Machine-learning estimates, not calculations

Crystal; Space group; System; Functional; Result
bulk hexagonal BN; -; missing B atom paired with interstitial Cu; ML-HSE06; reaction energy gain for v_B(0) + Cu_i(+1) → v_B–Cu_i(+1) 3.67 eV
4H-SiC; -; Sr at a C site next to substitutional Te on the C sublattice; ML-predicted HSE06; defect-pair binding energy for Sr_C(+2) + Te_C(+2) → Sr_C–Te_C(+4) -0.59 eV
α-quartz SiO2; P3221; nearest-neighbor pair of S on the O site and a F atom occupying an O site; ML-predicted HSE06; Fermi-level-dependent binding energy at mid-gap 0.59 eV
w-AlN; -; Ni on Al's site next to Ta on Al's site; ML-estimated HSE06; binding energy (Fermi level at the conduction band's bottom) 0.55 eV
tungstenite (WS2); P63/mmc; Ge-on-W substitution and Ta occupying one W site side by side; surrogate HSE06; binding energy in the neutral charge state -0.07 eV
monoclinic HfO2; -; Re on the Hf sublattice paired with Ta on the Hf sublattice at nearest-neighbour distance; ML-predicted HSE06; binding energy (Fermi level at the host's own trapped hole's level) -0.52 eV
diamond-cubic Ge; -; boron on the germanium site next to a chromium interstitial; estimated HSE06; binding energy of the +1 complex 0.63 eV
zinc-blende SiGe; F-43m; complex of a Zr_Ge substitution and interstitial Co, an ordered alloy; estimated HSE06; energy lowering upon pairing, Zr_Ge(0) + Co_i(0) → Zr_Ge–Co_i(0) 0.32 eV
monoclinic ZrO2; -; Ag on Zr's site next to C on Zr's site; surrogate HSE06; binding energy associated with Ag_Zr(-2) + C_Zr(0) → Ag_Zr–C_Zr(-2) 1.14 eV
zinc-blende GaP; -; Mg on Ga's site next to Ta on Ga's site; ML-predicted HSE06; fixed-charge binding energy (q = -1) 0.1 eV
alpha-GaN; -; Al_Ga-Zr_Ga pair; estimated HSE06; neutral complex dissociation energy 0.01 eV
ZB InP; -; single S atom replacing P adjacent to Ti on the In sublattice; surrogate HSE06; binding energy of the pair in charge state +2 -0.5 eV
β-Ga2O3; -; one Cd atom in place of a host Ga atom paired with the K interstitial at nearest-neighbour distance; ML-HSE06; complex binding energy, Cd_Ga(-1) + K_i(+1) → Cd_Ga–K_i(0) 0.63 eV
wurtzite ZnO; P63mc; B substituting for Zn paired with substitutional Y on the Zn sublattice; ML-estimated HSE06; binding energy (positive if they attract) (between neutral defects) -0.21 eV
theta-Al2O3; C2/m; Mg_Al substitution paired with a Sc atom occupying an Al site; surrogate HSE06; binding energy with the Fermi level at the conduction band's bottom 0.05 eV
zinc-blende GaAs; F-43m; one Al atom in place of a host Ga atom and substitutional Hf on the Ga site side by side; ML-HSE06; pair binding energy for a Fermi level at the valence band's top -0.01 eV